Learned estimates of DFT results for materials that may not exist:

Calculations on Co1 N5 Sr6 (space group P6_3/mcm) with ML-r2SCAN yield a phonon free energy Fph(50 K) of 43.1 meV per atom.

With ML-r²SCAN+U, we obtain for Mg2SiO4 (magnesium orthosilicate) (space group Pnma) a phonon free energy Fph(50 K) of 87.1 meV per atom.

With ML-r²SCAN+rVV10, we obtain for SrCaAuBi (space group F-43m) a phonon free energy Fph(50 K) of 12.9 meV per atom.

With ML-r²SCAN+rVV10, we obtain for Nb1 Rb6 S8 Ta1 (space group P-4m2) a phonon free energy Fph(50 K) of 27.4 meV per atom.

Calculations on Rb1 Rh1 S2 (space group R-3m) with ML-r²SCAN+rVV10 yield a phonon free energy Fph(50 K) of 37.5 meV per atom.

Calculations on In1 Li1 Se4 Sn1 (space group I-4) with ML-r²SCAN+rVV10 yield a phonon free energy Fph(50 K) of 28.4 meV per atom.

With ML-r²SCAN+rVV10, we obtain for KRbTeI6 (space group Fm-3m) a phonon free energy Fph(50 K) of 9.7 meV per atom.

Calculations on Ba7 O18 P6 Ti1 (space group R-3) with ML-r2SCAN yield a phonon free energy Fph(50 K) of 66.5 meV per atom.